Surrogate-model predictions

Formula  Symmetry  Case  Theory  Remark  Result
monoclinic Ga2O3  -  complex formed by a Ni interstitial and a Nb-for-Ga substitution (Ni_i–Nb_Ga)  ML-HSE06 hybrid DFT  shallow levels aren't counted  (+1/0) level relative to the valence band maximum 3.5 eV
HfO2  Pca21  Mn on Hf's site next to interstitial Ni  ML-estimated HSE06 hybrid DFT  shallow levels aren't counted  (0/-1) level relative to the valence band maximum 2.87 eV